Compound  Functional  Remark  Unrelaxed work of separation [J/m²]
Ta3Pt deposited on amorphous alumina  ML-DFT (r2SCAN)  a learned potential made the glass  2.85